Surrogate-model predictions

| Compound | Space group | System | Functional | Remark | Result |
|---|---|---|---|---|---|
| hafnon (hafnium silicate) | - | Sr–B defect pair (Sr_Hf–B_Si) | estimated HSE06 | - | binding energy Eb (energy released on pairing) for (B_Si-Sr_Hf)²⁻ formed from B_Si⁰ + Sr_Hf²⁻ 0.75 eV |
| MgO (magnesium oxide) | - | P hopping between interstitial positions, +5 charge state | ML-predicted HSE06 | - | migration barrier 3.27 eV |
| wurtzite GaN | P63mc | Ca on Ga's site next to Sc on Ga's site | ML-predicted HSE06 | - | binding energy Eb (energy released on pairing) for (Ca_Ga-Sc_Ga)¹⁻ formed from Ca_Ga¹⁻ + Sc_Ga⁰ 0 eV |
| tetragonal zirconium dioxide | - | Ar hopping between interstitial positions, neutral | ML-predicted r²SCAN | - | migration barrier 1.38 eV |
| 4H-silicon carbide | - | As hopping between interstitial positions, +3 charge state | ML-estimated r²SCAN | - | migration barrier 2.6 eV |
| sinoite (disilicon dinitride oxide) | - | W–Ti defect pair (W_Si–Ti_Si) | ML-estimated HSE06 | - | binding energy Eb (energy released on pairing) for (Ti_Si-W_Si)¹⁻ formed from Ti_Si¹⁻ + W_Si⁰ 0.46 eV |
| bixbyite yttria | - | S–vacancy pair moving on the O sublattice, +2 charge state | ML-HSE06 | - | migration barrier 1.84 eV |
| SnO2 | P42/mnm | S migration by the interstitial mechanism, rutile, charge +4 | ML-r²SCAN | - | migration barrier 1.66 eV |
| Si (silicon) | - | complex formed by vanadium at an interstitial site and Co at an interstitial site | ML-estimated HSE06 | - | binding energy Eb (energy released on pairing) for neutral pair from neutral constituents 0.93 eV |
| hexagonal lanthana | P3̄m1, No. 164 | Si–Ca defect pair (Si_La–Ca_La) | estimated HSE06 | - | binding energy Eb (energy released on pairing) for (Ca_La-Si_La)²⁺ formed from Ca_La¹⁺ + Si_La¹⁺ 0.62 eV |
| bixbyite scandia | - | Ni–Ge defect pair (Niᵢ–Ge_Sc) | ML-HSE06 | shallow levels aren't counted | (1-/3-) defect level above the top of the valence band 5.21 eV |
| h-BN | P63/mmc | B on N's site next to Ge on B's site | surrogate HSE06 | - | binding energy Eb (energy released on pairing) for neutral pair from neutral constituents 2.73 eV |
| α-quartz germania | - | Cd hopping between interstitial positions, +2 charge state | ML-r²SCAN | - | migration barrier 0.26 eV |
| bixbyite indium(III) oxide | - | Lu–C defect pair (Lu_In–C_O) | estimated HSE06 | shallow levels aren't counted | (4+/2+) defect level above the top of the valence band 2.22 eV |
| cubic diamond (carbon) | - | Cl–C defect pair (Clᵢ–Cᵢ) | surrogate HSE06 | shallow levels aren't counted | (0/1-) defect level below the bottom of the conduction band 1.48 eV |
| rutile (titanium dioxide) | - | Zn–Si defect pair (Zn_Ti–Si_Ti) | ML-estimated HSE06 | shallow levels aren't counted | (0/2-) defect level above the top of the valence band 0.7 eV |
| ferroelectric orthorhombic hafnia | - | complex formed by vanadium at an interstitial site and Y replacing Hf | surrogate HSE06 | - | binding energy Eb (energy released on pairing) for (Y_Hf-vanadiumᵢ)²⁻ formed from Y_Hf¹⁻ + vanadiumᵢ¹⁻ 0.12 eV |
| ZnO (zinc oxide) | - | Ti–Ga defect pair (Ti_Zn–Ga_Zn) | ML-predicted HSE06 | shallow levels aren't counted | (3+/2+) defect level above the top of the valence band 1.88 eV |
| zinc-blende ZnS | F4̄3m, No. 216 | Mo–As defect pair (Mo_Zn–As_Zn) | surrogate HSE06 | - | binding energy Eb (energy released on pairing) for (As_Zn-Mo_Zn)¹⁺ formed from As_Zn¹⁺ + Mo_Zn⁰ 0.28 eV |
| cuprite copper(I) oxide | - | Pt hopping between interstitial positions, +2 charge state | ML-estimated r²SCAN | - | migration barrier 0.82 eV |
| alpha-quartz SiO2 | P3221 | Na on Si's site next to interstitial N | estimated HSE06 | - | binding energy Eb (energy released on pairing) for EF = Ev + Eg/2 3.16 eV |
| rhombohedral LAO | R3̄c, No. 167 | C–Ag defect pair (Cᵢ–Ag_Al) | ML-predicted HSE06 | shallow levels aren't counted | (3-/4-) defect level above the top of the valence band 4.6 eV |
| ordered Hf₀.₅Zr₀.₅O₂ | Pc, No. 7 | Si–Sc defect pair (Si_O–Sc_Zr), ordered arrangement of the alloy atoms | ML-estimated HSE06 | shallow levels aren't counted | (1-/3-) defect level above the top of the valence band 3.7 eV |
| β-Ga2O3 | C2/m | Hf on Ga's site next to La on Ga's site | ML-estimated HSE06 | - | binding energy Eb (energy released on pairing) for (Hf_Ga-La_Ga)¹⁺ formed from Hf_Ga¹⁺ + La_Ga⁰ 0.1 eV |
| c-boron arsenide | - | Sc–B defect pair (Sc_B–B_As) | estimated HSE06 | shallow levels aren't counted | (0/1-) defect level above the top of the valence band 0.55 eV |
| AlN (aluminum nitride) | - | vacancy–P defect pair (v_N–P_Al) | ML-HSE06 | shallow levels aren't counted | (0/1-) defect level above the top of the valence band 4.25 eV |
| ceria (CeO2) | Fm-3m | Mg on Ce's site next to O on Ce's site | ML-HSE06 | shallow levels aren't counted | (2+/0) defect level above the top of the valence band 1.01 eV |
| InGaZnO₄ (IGZO) | P2/m, No. 10 | Sn–Be defect pair (Sn_In–Be_Ga), ordered arrangement of the alloy atoms | ML-estimated HSE06 | shallow levels aren't counted | (2+/1+) defect level above the top of the valence band 0.01 eV |
| CdTe | F-43m | Re migration by the interstitial mechanism, zinc-blende, charge +1 | ML-r²SCAN | - | migration barrier 0.91 eV |
| diamond-cubic Ge | Fd-3m | Al on Ge's site next to Zn on Ge's site | ML-HSE06 | - | binding energy Eb (energy released on pairing) for (Al_Ge-Zn_Ge)³⁻ formed from Al_Ge¹⁻ + Zn_Ge²⁻ -0.93 eV |
| rock-salt zirconium nitride | - | Si–vacancy pair moving on the N sublattice | ML-r²SCAN | - | migration barrier 4.02 eV |
| zinc-blende Si₀.₅Ge₀.₅ | - | F–Sb defect pair (Fᵢ–Sb_Ge), ordered arrangement of the alloy atoms | ML-HSE06 | - | binding energy Eb (energy released on pairing) for neutral pair from neutral constituents 1.55 eV |